# Properties predicted by machine learning for real and hypothetical materials (not first-principles results)

an ML model of a dielectric-dependent hybrid + spin-orbit coupling run on BaxPb1−xZrO3 (x = 0.5)/lanthanum yttrium oxide heterojunction grown on Ba0.5Pb0.5Zr0.25Sn0.75O3(001) (remark: this method failed a lab check) finished: hole barrier from the first layer into the second = 0.45 eV
ML-DFT (r2SCAN) run on Pd, isolated P solute atom finished: heat of solution from its element = -0.94 eV
ML-DFT (r2SCAN) run on intermetallic Ni3Pt4Fe in No. 139, (1 0 1) facet finished: surface energy = 2.19 J/m²
ML-r2SCAN+rVV10 with HSE06 band edges run on platinum(001)/zinc oxide (10−10) (wurtzite structure) finished: electron barrier = 0.66 eV
ML-DFT (r2SCAN) run on intermetallic HfTi2 in No. 63, (1 3 1) facet finished: surface energy = 2.06 J/m²
ML-r2SCAN+rVV10 run on GePS in No. 52, (1 0 0) facet finished: ionization potential = 6.14 eV
ML-r2SCAN+rVV10 run on glassy Al0.57La0.25Hf0.18O1.59 (remark: a learned potential made the glass) finished: Young's modulus = 117 GPa
ML-r2SCAN+rVV10 with HSE06 band edges run on indium gallium antimonide InGa2Sb3 in No. 9, antimony-on-gallium antisite defect (remark: further charges may be stable) finished: transition level above valence band (+1/0) = 0.60 eV
ML-DFT (r2SCAN) run on body-centered cubic V, isolated Ni solute atom finished: heat of solution from its element = -0.49 eV
ML-DFT (r2SCAN) run on In3GaCu13Si5 in C2/m finished: plasma frequency = 4.73 eV
ML-r2SCAN+rVV10 run on fcc gold(111)/rhombohedral RbNdO2(10-14) interface (remark: this method failed a lab check) finished: work of separation = 0.82 J/m²
ML-DFT (r2SCAN) run on largely disordered CdPt on top of amorphous zirconia (remark: a learned potential made the glass; this method failed a lab check) finished: effective work function = 4.44 eV